Ag(001) on ZnGa2O4(001) (spinel structure) by ML-r2SCAN+rVV10 (remark: this method failed a lab check) → ideal work of separation (W_sep) 0.99 J/m^2
C12IClF10 (I-4, tetragonal), V(F) center by ML-r2SCAN+rVV10 with HSE06 band edges (remark: further charges may be stable) → charge-state transition level (0/-1) referenced to the VBM 3.41 eV
kesterite Ag2CdSnS4 by ML-hybrid DFT (HSE06) → ε∞ 6.00
BaGa2Ge2P6O22 (P1, triclinic), Ga(Ge) center by ML-hybrid DFT (HSE06) (remark: further charges may be stable) → charge-state transition level (0/-1) referenced to the VBM 1.25 eV
In0.25Al0.1875Ga0.5625N/In0.125Al0.875N on GaN(10−10) by ML-HSE06 + spin-orbit coupling (remark: this method failed a lab check) → ΔEc (In0.125Al0.875N relative to In0.25Al0.1875Ga0.5625N) 0.93 eV
La3Ge3Ga2 (Cmcm, orthorhombic) by ML-DFT (r2SCAN) → formation energy per atom -0.81 eV atom⁻¹
LaRhP (P213, cubic), (100) surface by ML-RPBE → adsorption energy of OH calculated with the RPBE functional -1.38 eV
Ag2GaAl4 (R-3m) by ML-DFT (r2SCAN) → free-carrier plasma frequency 7.82 eV
La2Ti2Pt3 (R3m, rhombohedral) by ML-DFT (r2SCAN) → free-carrier plasma frequency 2.04 eV
KPaO3 (R-3, rhombohedral) by ML-optB86b-vdW → formation energy per atom -3.17 eV atom⁻¹
Ti3ZrO (R3m, rhombohedral), (01-18) surface by ML-DFT (r2SCAN) → E_surf 1.98 J/m^2
Sc(0001)/V-terminated V3Si(001) (A15 type) by ML-r2SCAN+rVV10 (remark: this method failed a lab check) → ideal work of separation (W_sep) 3.58 J/m^2
Ca2GaSbP (Fmmm) by ML-r2SCAN+rVV10 → predicted band gap 0.00 eV
MgSc8FeGe3C4 (R-3m, rhombohedral) by ML-DFT (r2SCAN) → predicted band gap 0.00 eV
Ge2Sb2Te5(0001)/YOF(0001) heterojunction by ML-r2SCAN+rVV10 with HSE06 band edges → ΔEv (Ge2Sb2Te5 relative to YOF) 2.86 eV
Pm-3m MgAu(110) on Fm-3m BaSe(100) by ML-r2SCAN+rVV10 (remark: this method failed a lab check) → separation work 0.69 J/m^2
Li5Mg5P5Se8S12 (P3m1, trigonal), (10-12) surface by ML-r2SCAN+rVV10 → E_surf 0.41 J/m^2
RbGeI3(110)/tetragonal HfO2(100) heterojunction by ML-r2SCAN+rVV10 with HSE06 band edges → ΔEv (RbGeI3 relative to HfO2) 3.33 eV
Tl2CN2 (I4/mmm), (213) surface by ML-DFT (r2SCAN) → E_surf 0.13 J/m^2
Al4Si2C5 (P21/c), Ge on Si's site by an ML model of the study of a defect (r2SCAN, against HSE06's band edges) (remark: further charges may be stable) → defect formation enthalpy at mid-gap EF under the growth conditions most favourable to the defect 0.66 eV
LiLa(CN2)2 (P21/m, monoclinic), for T = 300 K by ML-DFT (r2SCAN) → lattice contribution to thermal conductivity in the isotopically pure limit 4.1 W/(m K)
amorphous silicon hafnium aluminum oxynitride (Si0.64Hf0.21Al0.15O0.77N0.77) by ML-r2SCAN+rVV10 (remark: a learned potential made the glass) → elastic modulus 159 GPa
Sc5Si3/Si(110), with Ge segregation by ML-DFT (r2SCAN) → interface energy 0.59 J/m^2
β-Al1.25Ga0.75O3/β-Al1.5In0.25Ga0.25O3 on β-Al1.5In0.5O3(001) by an ML model of a dielectric-dependent hybrid + spin-orbit coupling (remark: this method failed a lab check) → ΔEv (β-Al1.25Ga0.75O3 relative to β-Al1.5In0.25Ga0.25O3) 0.10 eV